ML-r2SCAN+rVV10 with HSE06 band edges predicts that rhombohedral TlBiS2(10-14) covered by SiC(110) [F-43m], fit 2 has a valence offset (film less substrate) of -0.86 eV.
ML-r²SCAN gives amorphous SiO2/HfO2 with an oxide layer of 75% In and 25% Al (remark: a learned potential made the glass; this method failed a lab check; the HfO2 is largely crystalline) a threshold shift of -0.096 V.
ML-r²SCAN predicts that Lu2LaPbO in P4/mmm has a bulk modulus of 83 GPa.
ML-r2SCAN+rVV10 predicts that a film of hexagonal InN(10-10) on orthorhombic MgSiN2(010) (remark: this method failed a lab check) has a work of separation of 1.80 J/m².
ML-r²SCAN predicts that La4Sc4Cu2Sn2N3 in I-4m2 has a formation energy of -1.09 eV per atom.
ML-r²SCAN gives CaTc(BO3)2 in R-3 a predicted band gap of 2.12 eV.
ML-r²SCAN gives La2YMg5 in I-42d a resistivity at 300 K of 81 μΩ cm.
ML-r2SCAN with HSE06 band edges gives Si substituting for B in strontium orthoborate in R-3c (remark: further charges may be stable) a transition level above valence band (+1/0) of 3.20 eV.
ML-r²SCAN gives Ba6Ca2Te3SeO4 in C2/c a mean linear thermal expansion at 300 K of 15.0 ppm/K.
ML-r2SCAN with HSE06 band edges predicts that vanadium substituting for Na in Na3AgO2 in Ibam (remark: further charges may be stable) has a transition level above valence band (0/-1) of 2.11 eV.
ML-r2SCAN with hybrid band edges gives the a-Si0.9Al0.1O1.95/In2AsP interface (remark: a learned potential made the glass; this method failed a lab check) an electron barrier of 4.79 eV.
ML-r2SCAN+rVV10 with HSE06 band edges gives RuAl(110)/CaTiO3(100) (orthorhombic perovskite type) an electron barrier of 0.19 eV.
ML-HSE gives Y on Ba's site in BaPt2S3 in P41212 (remark: further charges may be stable) a transition level above valence band (+1/0) of 1.99 eV.
ML-r²SCAN gives a neutral vacant In site in LaPd2In5 in Immm (In-rich) a formation energy of 0.95 eV.
ML-r2SCAN with HSE06 band edges gives a vacant O site in BaSr2GaO4F in I4/mcm (remark: further charges may be stable) a transition level above valence band (+1/0) of 2.79 eV.
ML-r2SCAN+rVV10 gives bilayer InBr3 (remark: this method failed a lab check) a work of separation of 0.176 J/m².
ML-HSE gives the K5AuAs2 (10-10) surface in P6_3/mmc (from the bulk band edges) an ionization potential of 2.09 eV.
ML-r²SCAN gives the HfAuCu (110) surface in I4mm a work function of 4.48 eV.
ML-r²SCAN predicts that Zr8B in Cmme has a bulk modulus of 95 GPa.
ML-r²SCAN gives a neutral vacant Y site in Y2RhBi8 in P4/mmm (Y-rich) a formation energy of 2.08 eV.
ML-r2SCAN+rVV10 gives CaLa2ScSe4 in P2/m a bulk modulus of 73 GPa.
an ML model of a learned potential gives amorphous Sr16.3Si10.8Ta10O62.9 a density of 4.96 g/cm³.
ML-GGA-PBEsol gives Co6Ge2Si in Amm2 a resistivity at 300 K of 86 μΩ cm.
ML-HSE gives CsSb3O8 in P-3m1 a formation energy of -1.43 eV per atom.
ML-r²SCAN predicts that a single germanium impurity atom in hafnium metal in P6_3/mmc has a heat of solution from its element of -0.63 eV.
ML-r2SCAN+rVV10 gives Zn(0001) on YF3(001) (β-YF3 structure) (remark: this method failed a lab check) a work of separation of 0.44 J/m².
ML-GGA-PBEsol gives HfTaNb2C4 in F-43m a shear modulus of 208 GPa.
ML-r²SCAN predicts that Sc2WO6 in P2/c has a bulk modulus of 187 GPa.
ML-r²SCAN gives AuSn4Sb5 in I4/mmm a plasma frequency of 8.01 eV.
ML-GGA-PBEsol gives the Ta21P6C6N22 (10-10) surface in P-3m1 a surface energy of 2.08 J/m².
ML-r²SCAN gives the Ag3GaSiO5 (010) surface in C222_1 a surface energy of 0.79 J/m².
ML-r2SCAN+rVV10 predicts that a film of cubic Cu3Au(111) on orthorhombic NiGe(001) (remark: this method failed a lab check) has a work of separation of 2.52 J/m².